Estimates from a network trained on simulations for known or invented materials

crystal; space group; method; result
monoclinic gallium sesquisulfide (Ga2S3); No. 9; ML-r²SCAN; largest thin-film piezoelectric coefficient e31,f 0.204 C/m²
orthorhombic barium palladium copper phosphide Ba2PdCuP2; No. 65; ML-r²SCAN; L* 65.0
monoclinic silver zinc selenide Ag2ZnSe2; No. 14; ML-r²SCAN; predicted slope of the minimum direct gap vs. ln(V/V0) -1.21 eV
tetragonal intermetallic Rh8Zn; No. 139; ML-r²SCAN; sound velocity vT (shear mode) 3.15 km s⁻¹